Estimates, from a fitted model

Each compound, then its ML-estimated static permittivity
Nd2S7Pb2 is 35
ScFe2TaO6 is 21
Ba2 Eu1 O6 Ta1 is 36
Ho1 Se3 V1 is 18
Fe2 O5 Se1 Sr3 is 14
KScH2S2O9 is 7.0
Ca4 Na1 Nb3 O12 is 32
Mn2 O6 W1 is 25
Ni1 O6 Sr1 Ti2 is 54
SrMg0.99Pt0.01H4 is 11
MnIF is 8
C2 N2 Ni2 O1 is 6.9
Ho1 O6 Ta1 Zr1 is 24
Tl5Br11 is 16
BaZnAg2Br2Cl4 is 9
Na2 Nb2 O7 Sr1 is 42